The numbers that follow are not calculations or measurements: all are machine-learned estimates of what the specified method would give. Some random noise has been added.

System: an interstitial palladium atom trapped by a single ZnV defect in diamond cubic silicon; functional: ML-estimated HSE06; attachment energy (one extra neutral interstitial joining a neutral cluster, positive if bound): about 3.3 eV.
The ML-estimated HSE06 functional places the binding energy Eb for neutral pair from neutral constituents (energy released on pairing) for the zinc-hafnium pair (Zn_Ga–Hf_i) in alpha-gallium nitride at 4.2 eV.
Q: What is the ML-estimated HSE06 binding energy E_b (neutral defects, positive = bound) for the silver-zirconium pair (Ag(i)–Zr(i)) in zinc-blende Si0.5Ge0.5 (No. 216, ordered alloy phase)? A: about 1.0 eV.
The complex binding energy for neutral defects (positive = bound) for interstitial Cr next to interstitial Nb in wurtzite GaN (P63mc), according to ML-estimated HSE06, is about 2.4 eV.
